Output of a DFT surrogate for known or invented materials (not simulated directly):

With ML-DFT-r2SCAN, we obtain for Sc3Al5O12 (scandium aluminum oxide) [Ia-3d, No. 230] a highest polar longitudinal frequency of 897 cm-1.
Calculations on ScSiS3 [P-31m, No. 162] with ML-r²SCAN+rVV10 and r²SCAN yield a highest polar longitudinal frequency of 593 cm-1.